Ir2Pt (space group P-3m1); ML-DFT (r2SCAN); predicted band gap 0.0 eV